These calculated values have been blurred a little, so none is exact

Formula; Symmetry; Case; Theory; Thermodynamic +1/0 level above the valence band [eV]
α-Al2O3; R-3c; Be on Al's site; approximate HSE06; 1.04